Estimates, from a fitted model

For each compound: ML-estimated band gap [eV]; ML-estimated thermal conductivity [W/(m K)]; ML-estimated bulk modulus [GPa]
NaIn0.8H9C8N0.2OF3: 3.03, 1.86, 13.1
Li5AlS4: 4.50, 4.19, 42.8
Rb2FeAgBiCl8: 2.13, 0.416, 23.4
RbNiI3: 1.48, 0.67, 15.7
K2PdI6: 1.11, 0.69, 14.4
KCu2AsO4: 2.29, 1.67, 48.5
DyP2BiO8: 4.40, 2.04, 94
Cs5Ti6CuSe27: 1.03, 0.64, 19.7